| compound | space group | case | functional | remark | result |
|---|---|---|---|---|---|
| HfSc7Pb2 | P42/n | - | ML-r2SCAN | - | predicted band gap 0.00 eV |
| Y2TiSnO7(110) | Cmc21 | - | ML-r2SCAN | - | valence band maximum below the vacuum level 6.48 eV |
| amorphous In0.7Ga0.16Si0.14Ox | - | - | ML-r2SCAN+rVV10 | a learned potential made the glass | formation energy -2.00 eV per atom |
| amorphous Ag–Ge–S (16 at.% Ag, 23 at.% Ge and 61 at.% S) | - | - | ML-r2SCAN | a learned potential made the glass | static dielectric constant ε_0 10.6 |
| Cu2BeGeS4 | I-4 | point defect Ge_Cu | ML-r2SCAN with HSE06 band edges | further charges may be stable | E(+/0) - E_VBM 1.56 eV |
| In0.25Al0.75N/Al0.625Ga0.375N on GaN(0001) | - | - | ML-HSE06 + spin-orbit coupling | this method failed a lab check | conduction band offset E_c(Al0.625Ga0.375N) − E_c(In0.25Al0.75N) 0.70 eV |
| GeAsF6 | P-1 | - | ML-HSE06 | - | predicted band gap 4.99 eV |
| Sr2Ca2Nb2O9 | P1 | - | ML-r2SCAN | - | high-frequency relative permittivity 4.02 |